Rough figures, taken from calculations and perturbed at random.

Method: approximate r²SCAN+rVV10 with HSE06 band edges; property: valence band discontinuity ΔE$_{v}$ (positive if higher in PtTeS); structure: a bilayer with W$_{0.5}$Mo$_{0.5}$Te$_{2}$ on top of PtTeS (remark: unreliable, as it has next to no gap; this method failed a lab check: barrier for holes); value: about -1.1 eV.
The approximate r²SCAN+rVV10 with HSE06 band edges result for the valence band discontinuity ΔE$_{v}$ (positive if higher in WSSe) of a bilayer with PtSeS on top of WSSe (remark: this method failed a lab check: barrier for holes) is about 1.4 eV.
Q: What is the approximate r²SCAN+rVV10 with HSE06 band edges valence band discontinuity ΔE$_{v}$ (positive if higher in WSSe) for a bilayer with ZrSeS on top of WSSe (remark: this method failed a lab check: barrier for holes)? A: 0.8 eV.
Density functional theory with approximate r²SCAN+rVV10 with HSE06 band edges puts the valence band discontinuity ΔE$_{v}$ (positive if higher in In$_{2}$Se$_{3}$-down) for a bilayer with PbI$_{2}$ on top of In2Se3-down (remark: this method failed a lab check: barrier for holes) at about 1.57 eV.
In the case of BiOCl on MoSe2 (remark: this method failed a lab check: barrier for holes), the valence band discontinuity ΔE$_{v}$ (positive if higher in MoSe$_{2}$) from approximate r²SCAN+rVV10 with HSE06 band edges is about 2.4 eV.
For reference, the approximate r²SCAN+rVV10 with HSE06 band edges valence band discontinuity ΔE$_{v}$ (positive if higher in MoSTe) for a bilayer with LaOBr on top of MoSTe (remark: this method failed a lab check: barrier for holes) is 3.27 eV.
